amorphous Al21.1Si18.7O42.1N18; ML-r²SCAN (remark: a learned potential made the glass); estimated band gap including tail states: 3.49 eV